Surrogate-model predictions (not first-principles results)

Ca5Nd6Mn7Si6O39 in P-1 was studied in ML-r2SCAN+U and HSE06, where its electronic permittivity equals 4.8. Within ML-r2SCANh, Cs4TlZr7Ti4V7O42 in P1 is found to have an electronic permittivity of 3.4.